Within ML-r2SCAN, a neutral Sr vacancy in Sr2BiS4 (Pbam) (Sr-rich) is found to have a formation energy E_f of 6.3 eV.
Within ML-HSE06, substitutional Hf on the Ac site in InAcO₃ (R-3c, rhombohedral) (remark: further charges may be stable) is found to have a (0/-1) thermodynamic transition level above the valence band edge of 4.1 eV.
Within ML-r2SCAN+rVV10 with HSE06 band edges, a Ga-on-Sb antisite defect in GaSb (P6₃mc, hexagonal) (under the most favorable growth conditions for the defect) (remark: further charges may be stable) is found to have an E_form (E_F at midgap) of 0.5 eV.
Within ML-r2SCAN+rVV10, the P4/nmm LaSF(001)/P4/mmm BaNb₄O₆(001) interface (remark: this method failed a lab check) is found to have a work of separation per unit area of 1.0 J/m^2.
Within ML-r2SCAN, HfNi₂Si₂/α-Ga₂O₃(0001) is found to have an areal energy density of the interface of -2.0 J/m^2.
LiMg₂BiTe (I2₁2₁2₁, orthorhombic) (at T = 300 K) was studied in ML-r2SCAN+rVV10, where its monoisotopic lattice thermal conductivity equals 4 W/(m·K).
Cs₃Na₂CuP₂ (P6₃/mmc, hexagonal) was studied in ML-r2SCAN+rVV10, where its hole effective mass equals 1.8 m_e.
Mo₃Si/4H-SiC(0001) was studied in ML-r2SCAN with HSE06 band edges (remark: this method failed a lab check), where its E_c − E_F at the interface equals 1.2 eV.
Within ML-PBEsol, a (01-11)-oriented surface of ScTi₃N₅ (P3m1, trigonal) is found to have a workfunction of 4.2 eV.
Within ML-HSE06, the (102) surface of KCa4(BO3)3 (Ama2) (from the bulk band edges) is found to have a valence band maximum below the vacuum level of 6.0 eV.
Within ML-r2SCAN+rVV10, TlK₂PaF₈ (P2/m, monoclinic) is found to have a predicted band gap of 3.1 eV.
RuAl(110)/wurtzite-type GaN(10−10) was studied in ML-r2SCAN+rVV10 with HSE06 band edges, where its E_c − E_F at the interface equals 1.4 eV.